1. ZrVSi/AlGaN₂(0001) stack: ML-r2SCAN with HSE06 band edges (remark: this method failed a lab check) E_c − E_F at the interface 0.9 eV
2. ZnGeSb₂ (space group I4̄2d), interstitial Sb (Sbᵢ): ML-HSE06 hybrid DFT (remark: further charges may be stable) (0/1-) acceptor level above the valence band 0.4 eV